formula; symmetry; case; functional; remark; E(0/+) - E_VBM [eV]
orthorhombic CuNaS₃Zr; Cmcm, #63; Cu-site Mg (Mg_Cu); ML-HSE06; further charges may be stable; 1.38
monoclinic CaPd₂S₄; P2₁/m, #11; S-site Cl (Cl_S); ML-r²SCAN with HSE06 band edges; further charges may be stable; 0.75
monoclinic AsGe₂Sb₃Zn₂; C2, #5; As-site vacancy (V_As); ML-DD-RSH-CAM; further charges may be stable; 0.05
orthorhombic As₄NbRb₇; Pmn2₁, #31; Nb on the Rb site (Nb_Rb); ML-DD-RSH-CAM; further charges may be stable; 1.58
hexagonal LaLi₃Sb₂; P6₃mc, #186; La on the Li site (La_Li); ML-r²SCAN with HSE06 band edges; further charges may be stable; 0.50
Rb8Co3O8; I-4; interstitial H; ML-DD-RSH-CAM; further charges may be stable; 2.79
tetragonal AlCu₂InS₄; I4̄2m, #121; In-site Sn (Sn_In); ML-r²SCAN with HSE06 band edges; further charges may be stable; 1.07
Ca2NbN3; Cmce; N on Ca's site; ML-DD-RSH-CAM; further charges may be stable; 1.52
AgZn2AlS4; I-42m; N on S's site; ML-HSE06; further charges may be stable; 0.27
AgGaS2; I-42d; Sm dopant on an Ag site; ML-r²SCAN with HSE06 band edges; "further charges may be stable; 4f levels left out"; 2.05
orthorhombic N₄SiZr₂; Cmce, #64; N-site vacancy (V_N); ML-DD-RSH-CAM; further charges may be stable; 1.54
orthorhombic AlB₇K₂₁Li₃S₂₄; Pnma, #62; K-site Sr (Sr_K); ML-DD-RSH-CAM; further charges may be stable; 4.63
tetragonal Mg₃RaSb₄Si; I4₁/a, #88; Si-site Re (Re_Si); ML-HSE06; further charges may be stable; 0.28
monoclinic BiIn₃Te₄; Cc, #9; In on the Bi site (In_Bi); ML-HSE06; further charges may be stable; 0.50
orthorhombic HgS₃Se; Cmc2₁, #36; Se interstitial (Seᵢ); ML-HSE06; further charges may be stable; 0.90
monoclinic AsP₃Si₂Zn₂; C2, #5; Zn-site Al (Al_Zn); ML-r²SCAN with HSE06 band edges; further charges may be stable; 1.84
hexagonal Ba₅HP₃; P6₃/mcm, #193; P-site Ge (Ge_P); ML-r²SCAN with HSE06 band edges; further charges may be stable; 0.16
cubic CoO; F4̄3m, #216; Co interstitial (Coᵢ); ML-r²SCAN with HSE06 band edges; further charges may be stable; 2.32
orthorhombic Al₂BeGeO₆; Pnma, #62; O-site C (C_O); ML-DD-RSH-CAM; further charges may be stable; 4.32
tetragonal ordered Hf₀.₅Ti₀.₅O₂; I4₁/a, #88; O-site Cl (Cl_O); ML-HSE06; further charges may be stable; 3.80
cubic CdSe₈Sn₇; F4̄3m, #216; Se on the Cd site (Se_Cd); ML-r²SCAN with HSE06 band edges; further charges may be stable; 0.05
monoclinic ordered SiSe₀.₅S₁.₅; Cm, #8; Si-site K (K_Si); ML-r²SCAN+rVV10 with HSE06 band edges; further charges may be stable; 0.80
GaInN2; I-42d; N on Ga's site; ML-HSE06; further charges may be stable; 1.39
tetragonal AgAl₃As₂Te₂; P4̄m2, #115; Al-site vacancy (V_Al); ML-r²SCAN+rVV10 with HSE06 band edges; further charges may be stable; 0.15